magnesium germanium nitride (No. 122), lithium substituting for magnesium / ML-DD-RSH-CAM (remark: further charges may be stable) / transition level above valence band (0/-1): 1.49 eV
ordered MgSe$_{0.2}$S$_{0.8}$ (No. 160) / ML-r2SCAN (remark: without LO-TO splitting) / highest zone-center phonon: 387 cm⁻¹
La3ScS6 (Pnnm) / ML-r2SCAN / shear modulus: 37.6 GPa
Al$_{2}$SeF$_{4}$(101) (No. 86) / ML-r2SCAN / ionization energy: 7.28 eV